A machine-learned model estimated all of the following values to approximate the stated functional; they are not calculations or measurements. Some random noise has been added.

Next is one Al atom in an interstitial position placed at the Nb3Ge (A15)-on-Si(001) interface (remark: an idealized interface), where ML-predicted r2SCAN puts the interface segregation energy at -2.8 eV.
We consider a monovacancy with two P substituted in its first shell in Ge with an interstitial Cl atom attached, for which the ML-predicted HSE06 interstitial detachment energy (cost of moving the added interstitial far from the cluster, all species neutral) is 3.0 eV.
We consider the first-neighbour pair formed by one Na atom in an interstitial position and a single Al interstitial in AlN (P63mc), for which the ML-predicted HSE06 neutral binding energy (referenced to the two isolated neutral defects, positive if pairing is favoured) is 1.25 eV.
We consider interstitial O added to a vacancy decorated with one In on adjacent substitutional sites in germanium, for which the ML-predicted HSE06 interstitial binding energy (relative to the existing neutral cluster and a distant neutral interstitial, positive if bound) is 1.9 eV.
For a defect pair in SiGe with substitutional Co on the Si site next to an extra Nb atom between lattice sites, we find the ML-predicted HSE06 complex binding energy (sum of the two neutral formation energies minus that of the neutral pair) to be about 2.2 eV.
Evaluating the segregation energy (energy change on moving the dopant from inside the semiconductor to its most stable interface site) for an interface between LaGe (relaxed from COD 7222537) and Si(110) containing Be occupying one Si site (remark: an idealized interface) with ML-predicted r2SCAN gives -2.5 eV.
Using ML-predicted HSE06, we find that the binding energy (separated minus paired, all defects neutral) for a complex of a single C interstitial and B at a site normally held by Ge at nearest-neighbour separation in SiGe, ordered as zinc blende (the real alloy is random) is 2.0 eV.
System: substitutional C on the Si site sitting between the RhBi film and the Si(001) surface (remark: an idealized interface); functional: ML-predicted r2SCAN; best-site segregation energy (interface minus semiconductor interior): about -0.39 eV.
Estimated total neutral-cluster binding energy for the BiC3V complex in Ge (Fd-3m) (ML-predicted HSE06): about 2.61 eV.
